Ac16Dy3Rh10Au9 (P3m1) by ML-r2SCAN → localized surface plasmon resonance quality factor −ε1/ε2 at 633 nm 0.19
HfMn2Ta (#123) by ML-r2SCAN → localized surface plasmon resonance quality factor −ε1/ε2 at 633 nm 0.00